crystal; method; remark; density (d) [g cm⁻³]
melt-quenched amorphous silicon boron calcium oxide (Si0.52B0.41Ca0.07O1.725); ML-r2SCAN+rVV10; a learned potential made the glass; 2.16
amorphous La69Al31 oxide; ML-r2SCAN+rVV10; a learned potential made the glass; 5.52
melt-quenched amorphous zinc lanthanum niobium aluminum oxide (Zn0.53La0.24Nb0.17Al0.06O1.405); ML-r2SCAN+rVV10; a learned potential made the glass; 5.60
amorphous Al60La23Hf14Ti3 oxide; ML-r2SCAN+rVV10; a learned potential made the glass; 5.08
melt-quenched amorphous gallium tin oxide (Ga0.75Sn0.25O1.625); ML-r2SCAN+rVV10; a learned potential made the glass; 5.71
melt-quenched amorphous lanthanum tungsten gallium oxide (La0.46W0.37Ga0.17O2.055); ML-r2SCAN+rVV10; a learned potential made the glass; 6.22
melt-quenched amorphous Zr16.5Hf12.5Al7.7O51.3N12; ML-r2SCAN+rVV10; a learned potential made the glass; 6.68
melt-quenched amorphous potassium silicon boron oxide (K0.6Si0.3B0.1O1.05); ML-r2SCAN+rVV10; a learned potential made the glass; 2.52
melt-quenched amorphous hafnium niobium titanium oxide (Hf0.4Nb0.34Ti0.26O2.17); ML-r2SCAN+rVV10; a learned potential made the glass; 6.23
melt-quenched amorphous (Ti0.45Sn0.41Zr0.14)O2; ML-r2SCAN+rVV10; a learned potential made the glass; 5.31
melt-quenched amorphous In-Si-As-Te (16 at.% Si, 11 at.% As and 6 at.% Te, balance In); ML-r2SCAN+rVV10; a learned potential made the glass; 6.16
melt-quenched amorphous zinc germanium tantalum oxide (Zn0.74Ge0.19Ta0.07O1.295); ML-r2SCAN+rVV10; a learned potential made the glass; 5.65
melt-quenched amorphous bismuth tungsten aluminum oxide (Bi0.66W0.18Al0.16O1.77); ML-r2SCAN+rVV10; a learned potential made the glass; 7.51
amorphous Sb29Ge24Se47; ML-r2SCAN+rVV10; a learned potential made the glass; 5.12
amorphous Ge66Y14Co11Si9; ML-r2SCAN meta-GGA; a learned potential made the glass; 5.77
amorphous Si65La25Mo10 oxynitride with 35% N; ML-r2SCAN+rVV10; a learned potential made the glass; 4.15
amorphous Ge24Sb11Ta65; ML-r2SCAN+rVV10; a learned potential made the glass; 13.39
melt-quenched amorphous aluminum hafnium zirconium oxide (Al0.7Hf0.25Zr0.05O1.65); ML-r2SCAN+rVV10; a learned potential made the glass; 5.28
amorphous Al45Ca35Ba20 oxide; ML-r2SCAN+rVV10; a learned potential made the glass; 3.62
amorphous Si51Fe45La4 oxide; ML-r2SCAN+rVV10; a learned potential made the glass; 3.38
a-Ni-Fe-B-Co (20 at.% Fe, 17 at.% B and 13 at.% Co, balance Ni); ML-r2SCAN meta-GGA; a learned potential made the glass; 8.22
amorphous Ga69Mo12B19; ML-r2SCAN meta-GGA; a learned potential made the glass; 6.50
amorphous Si76Mo24 oxide; ML-r2SCAN+rVV10; a learned potential made the glass; 2.87
melt-quenched amorphous Te-Sb-Ge (30 at.% Sb and 7 at.% Ge, balance Te); ML-r2SCAN+rVV10; a learned potential made the glass; 5.79
melt-quenched amorphous silicon lanthanum oxide (Si0.53La0.47O1.765); ML-r2SCAN+rVV10; a learned potential made the glass; 4.53
melt-quenched amorphous titanium zinc oxide (Ti0.52Zn0.48O1.52); ML-r2SCAN+rVV10; a learned potential made the glass; 4.67
amorphous Ni96Ca4 oxynitride with 52% N; ML-r2SCAN+rVV10; a learned potential made the glass; 5.85
melt-quenched amorphous Ga43.8O37.1N19.1; ML-r2SCAN+rVV10; a learned potential made the glass; 5.28
melt-quenched amorphous IGTO (Sn:In:Ga = 55:30:15); ML-r2SCAN+rVV10; a learned potential made the glass; 6.54
melt-quenched amorphous tantalum hafnium lanthanum oxide (Ta0.75Hf0.18La0.07O2.34); ML-r2SCAN+rVV10; a learned potential made the glass; 7.81
melt-quenched amorphous Ta-Ti-O (cation ratio Ta:Ti = 86:14); ML-r2SCAN+rVV10; a learned potential made the glass; 7.11
a-Zr-Fe-P (24 at.% Fe and 22 at.% P, balance Zr); ML-r2SCAN meta-GGA; a learned potential made the glass; 6.43